Machine-learning estimates, not calculations

We ran surrogate HSE06 on a vacancy on the P site paired with an extra, interstitial Cr atom in zinc-blende InP in F-43m and found that its binding energy in the neutral charge state is 1.69 eV.

When an Y atom occupying a Ca site paired with a V_Ca vacancy in CaF2 in Fm-3m is calculated with ML-HSE06, the binding energy associated with Y_Ca(+1) + v_Ca(0) → Y_Ca–v_Ca(+1) is 0.3 eV.

We ran ML-HSE06 on Ag at a Zr site next to C in place of one O atom in monoclinic ZrO2 in P21/c and found that its binding energy in the neutral charge state is 7.56 eV.

We ran surrogate r2SCAN on the Mo_In–V_In complex with charge 0 in bixbyite In2O3 and found that its long-range migration barrier is 3.27 eV.

When the Be_i-C_i complex in Cu2O in Pn-3m is calculated with ML-HSE06, the binding energy (positive if they attract) (Be_i(+1) + C_i(-1) → Be_i–C_i(0)) is 2.69 eV.

We ran surrogate HSE06 on the 1NN complex of substitutional Sc on the Al site with the Si-on-Al substitution in theta-Al2O3 in C2/m (remark: shallow levels aren't counted) and found that its +1/-1 level, VBM-referenced is 5.91 eV.

We ran ML-predicted HSE06 on Mo on the Ga sublattice and the Ga_i defect on neighbouring sites in beta-Ga2O3 in C2/m (remark: shallow levels aren't counted) and found that its location of ε(+5/+4) above the valence band edge is 1.17 eV.

We ran ML-predicted HSE06 on a H_i interstitial beside interstitial Cu in monoclinic HfO2 and found that its energy released by the reaction Cu_i(+2) + H_i(+1) → Cu_i–H_i(+3) is -0.32 eV.

When interstitial Cr next to interstitial H in diamond cubic Si in Fd-3m is calculated with estimated HSE06, the binding energy (positive if they attract) (Fermi level at the valence band's top) is 0.26 eV.

When a nearest-neighbor pair of Se at a N site and substitutional Ga on the Al sublattice in 2H-AlN is calculated with ML-HSE06, the association energy for Ga_Al(0) + Se_N(+3) → Ga_Al–Se_N(+3) is 0.24 eV.

We ran ML-predicted HSE06 on a complex of a Ba atom occupying a Hf site and substitutional La on the Hf sublattice in zircon-type HfSiO4 (remark: shallow levels aren't counted) and found that its CBM-referenced depth of ε(+2/+1) is 7.2 eV.

We ran estimated HSE06 on a nearest-neighbor pair of Hf at a B site and substitutional C on the N sublattice in bulk hexagonal BN and found that its stabilization energy of the pair in C_N(-1) + Hf_B(+1) → C_N–Hf_B(0) is 1.75 eV.

We ran estimated HSE06 on Be at an interstitial site with one Ni atom in place of a host C atom as its nearest neighbour in diamond (remark: shallow levels aren't counted) and found that its transition level below conduction band (0/-1) is 1.82 eV.

When a Li_i interstitial next to interstitial Na in orthorhombic Si2N2O is calculated with ML-estimated HSE06 (remark: shallow levels aren't counted), the energy of the +2/0 transition above the valence band top is 3.93 eV.

When Sn substituting for W next to an extra, interstitial F atom in bulk 2H-WS2 is calculated with estimated HSE06, the fixed-charge binding energy for Sn_W(0) + F_i(-1) → Sn_W–F_i(-1) is 0.13 eV.

When Sr on Si's site next to interstitial vanadium (V, which isn't a vacancy) in β-Si3N4 in P63/m is calculated with ML-hybrid DFT (HSE06), the Eb for Fermi level in the middle of the gap (energy cost of separating the pair) is 2.7 eV.

We ran surrogate HSE06 on P at an As site next to Zn replacing a Ga atom in zinc-blende GaAs and found that its pair binding energy for a Fermi level at mid-gap is 0.06 eV.

We ran ML-r2SCAN on vacancy-mediated Cu diffusion in SiC in F-43m (3C, on C's site, paired with a vacancy of C, charge +1) and found that its migration barrier is 4.56 eV.

We ran surrogate r2SCAN on the interstitial C atom in charge state -2 in GeO2 in P42/mnm (rutile) and found that its activation energy for migration is 1.66 eV.

When the Hf_Be substitutional defect directly beside an extra H atom between lattice sites in wurtzite BeO is calculated with ML-HSE06, the binding energy (positive if they attract) (Fermi level at mid-gap) is 1.88 eV.

We ran surrogate HSE06 on C occupying one N site and an interstitial Fe atom on neighbouring sites in wurtzite GaN (remark: shallow levels aren't counted) and found that its +3/+2 level relative to the VBM is 0.21 eV.

We ran ML-estimated HSE06 on a defect pair of a Cr interstitial defect and a vanadium interstitial defect in germanium (remark: shallow levels aren't counted) and found that its E(2+/+) - E_VBM is 0.15 eV.

We ran ML-estimated HSE06 on the Mg_Zn-Na_i complex in wurtzite ZnO and found that its binding energy (positive if they attract) (Mg_Zn(0) + Na_i(+1) → Mg_Zn–Na_i(+1)) is 0 eV.

When the Nb_Si-S_O pair in low quartz (SiO2) is calculated with ML-HSE06, the binding energy associated with Nb_Si(+1) + S_O(+1) → Nb_Si–S_O(+2) is -0.46 eV.